# Machine-learning estimates for real and hypothetical materials

Task: estimate the ML-r2SCAN+rVV10 result for tetragonal NH4I.
Answer: electron density-of-states effective mass 0.35 mₑ

Task: estimate the ML-r2SCAN+U result for GaVF6 [R-3, #148].
Answer: electron density-of-states effective mass 17.5 mₑ

Q: What does ML-r2SCAN+rVV10 give for InAl2Sb3 [Cmc21, #36]?
A: The electron density-of-states effective mass is 0.39 mₑ.

Task: estimate the ML-r2SCAN result for SrMg3SiN4 [Cm, #8].
Answer: electron density-of-states effective mass 0.33 mₑ